Estimated by a model fitted to DFT

- Cmcm InPO4(010) on Cmc21 Zn2PN3(100): ML-r2SCAN+rVV10 work per unit area to separate the interface into two free surfaces 0.72 J/m2
- Cmc21 WP2(010) on Pm-3m TmMg(110): ML-r2SCAN+rVV10 work per unit area to separate the interface into two free surfaces 3.14 J/m2
- ZrRu (110) covered by TaC (100): ML-r2SCAN+rVV10 work per unit area to separate the interface into two free surfaces 3.35 J/m2
- KI (110) covered by As2Se3 (010): ML-r2SCAN+rVV10 work per unit area to separate the interface into two free surfaces 0.23 J/m2